Machine-learning estimates, not calculations

Pnma Co₂Si(100) on Pnma Ca₂Ge(001) / surrogate r²SCAN+rVV10 (remark: this method failed a lab check: work of separation) / work of separation (WoS): 2.24 J m⁻²
Pm3̄m RbGeI₃(100) on F4̄3m NbFeSb(100) / surrogate r²SCAN+rVV10 / work of separation (WoS): 1.25 J m⁻²